Estimates for ideal, clean interfaces

Q: What does ML-predicted r2SCAN+rVV10 give for hexagonal Hf(0001)/cubic HfC(100)?
A: The interface separation energy is 3.16 J/m2.

Task: estimate the ML-predicted r2SCAN+rVV10 result for tetragonal TaP(103)/rhombohedral PtCoO₂(01-12).
Answer: interface separation energy 1.9 J/m2

Task: estimate the ML-predicted r2SCAN+rVV10 result for hexagonal Ru(0001)/hexagonal MoS₂(0001) (remark: this method failed a lab check: work of separation).
Answer: interface separation energy 1.71 J/m2

Q: What does ML-predicted r2SCAN+rVV10 give for orthorhombic NdRhO₃(100)/cubic Th₃P₄(110)?
A: The interface separation energy is 2.8 J/m2.

Q: What does ML-predicted r2SCAN+rVV10 give for a Mg(0001)/Al₂O₃(01−12) (corundum structure) stack (remark: this method failed a lab check: a work of adhesion's change between two substrates)?
A: The work of interfacial separation per unit area is 0.91 J/m2.

Q: What does ML-predicted r2SCAN+rVV10 give for an AgMg(110)/Ni₂Si(100) (Co2Si type) stack (remark: this method has passed no lab check, and failed one on pairs that react)?
A: The work of interfacial separation per unit area is 2.51 J/m2.

Q: What does ML-predicted r2SCAN+rVV10 give for Fm-3m LaH2(111) on Cmcm NbB(010)?
A: The interface separation energy is 2.57 J/m2.

Task: estimate the ML-predicted r2SCAN+rVV10 result for monoclinic TaSb₂(20-1)/tetragonal KAlF₄(001) (remark: this method failed a lab check: work of separation).
Answer: interface separation energy 0.18 J/m2

Task: estimate the ML-predicted r2SCAN+rVV10 result for cubic Cu(111)/hexagonal Al₅C₃N(0001) (remark: this method failed a lab check: work of separation).
Answer: interface separation energy 1.57 J/m2

Task: estimate the ML-predicted r2SCAN+rVV10 result for tetragonal TiAl(001)/orthorhombic SrHfO₃(001) (remark: this method failed a lab check: work of separation).
Answer: interface separation energy 2.29 J/m2

Q: What does ML-predicted r2SCAN+rVV10 give for hexagonal LaGa₂(0001)/cubic Cs₂ZrCl₆(111) (remark: this method failed a lab check: work of separation)?
A: The interface separation energy is 0.7 J/m2.

Task: estimate the ML-predicted r2SCAN+rVV10 result for orthorhombic Ga(001)/cubic InAs(111)A (remark: this method failed a lab check: work of separation).
Answer: interface separation energy 1.27 J/m2

Q: What does ML-predicted r2SCAN+rVV10 give for tetragonal NbAs(001)/hexagonal SrPd₅(10-10)?
A: The interface separation energy is 4.65 J/m2.

Q: What does ML-predicted r2SCAN+rVV10 give for cubic ScAs(100)/rhombohedral As(0001)?
A: The interface separation energy is 0.53 J/m2.

Task: estimate the ML-predicted r2SCAN+rVV10 result for cubic CoAl(100)/cubic ZnSe₂(100) (remark: this method failed a lab check: work of separation).
Answer: interface separation energy 3.4 J/m2

Q: What does ML-predicted r2SCAN+rVV10 give for cubic Nb₃Al₂C(110)/cubic Ac(111)?
A: The interface separation energy is 2.39 J/m2.

Task: estimate the ML-predicted r2SCAN+rVV10 result for cubic YIr₂(111)/trigonal PbSb₂O₆(11-20) (remark: this method failed a lab check: work of separation).
Answer: interface separation energy 3.67 J/m2

Task: estimate the ML-predicted r2SCAN+rVV10 result for P21/c GeS2(001) on Fm-3m CeO2(111).
Answer: interface separation energy 0.34 J/m2

Task: estimate the ML-predicted r2SCAN+rVV10 result for Pm-3m TbHg(111) on I4/mmm TaNi2(110).
Answer: interface separation energy 3.11 J/m2

Q: What does ML-predicted r2SCAN+rVV10 give for hexagonal CdBr₂(0001)/rhombohedral RbHoO₂(0001)?
A: The interface separation energy is 0.23 J/m2.

Q: What does ML-predicted r2SCAN+rVV10 give for Fm-3m Ir(110) on Pm-3m ScPt(110)?
A: The interface separation energy is 4.56 J/m2.

Task: estimate the ML-predicted r2SCAN+rVV10 result for cubic LiTl(110)/cubic VIr₃(110).
Answer: interface separation energy 3.17 J/m2

Task: estimate the ML-predicted r2SCAN+rVV10 result for rhombohedral MoS₂(0001)/cubic CdTe(111)A.
Answer: interface separation energy 0.28 J/m2

Q: What does ML-predicted r2SCAN+rVV10 give for P63/mmc PdTe(10-10) on I41/amd Sn(101)?
A: The interface separation energy is 0.84 J/m2.

Task: estimate the ML-predicted r2SCAN+rVV10 result for cubic SmRh(111)/hexagonal TaS₂(0001).
Answer: interface separation energy 2.49 J/m2

Task: estimate the ML-predicted r2SCAN+rVV10 result for cubic Th₃P₄(110)/cubic SrS(100).
Answer: interface separation energy 0.77 J/m2

Task: estimate the ML-predicted r2SCAN+rVV10 result for cubic Cu₃NbSe₄(100)/tetragonal SrO₂(001).
Answer: interface separation energy 0.57 J/m2

Task: estimate the ML-predicted r2SCAN+rVV10 result for a Cu₃Au(111)/LaOCl(001) (matlockite type) stack (remark: this method failed a lab check: a work of adhesion's change between two substrates).
Answer: work of interfacial separation per unit area 0.48 J/m2

Task: estimate the ML-predicted r2SCAN+rVV10 result for trigonal Ta₂C(01-11)/hexagonal AgAlO₂(10-10) (remark: this method failed a lab check: work of separation).
Answer: interface separation energy 1.98 J/m2

Task: estimate the ML-predicted r2SCAN+rVV10 result for cubic YbIn(110)/orthorhombic Si₂N₂O(110) (remark: this method failed a lab check: work of separation).
Answer: interface separation energy 2.26 J/m2

Q: What does ML-predicted r2SCAN+rVV10 give for orthorhombic SrIn₂O₄(001)/cubic Rb₂O(100)?
A: The interface separation energy is 0.8 J/m2.

Q: What does ML-predicted r2SCAN+rVV10 give for monoclinic MoO₂(100)/cubic AgBr(110) (remark: this method failed a lab check: work of separation)?
A: The interface separation energy is 0.74 J/m2.